Ca5Y2Te12Au8 (P1) | ML-HSE | estimated energy gap: 1.2 eV
CdTe (Fm-3m, #225) | ML-r2SCAN+rVV10 | Drude plasma energy ħΩ_p: 3.0 eV
LaAl3Te6 (P4/ncc), (112) surface | ML-r2SCAN+rVV10 | ionisation energy: 5.6 eV
BaYSe2F (P-1), (012) surface, from the bulk band edges | ML-r2SCAN+rVV10 | ionisation energy: 5.4 eV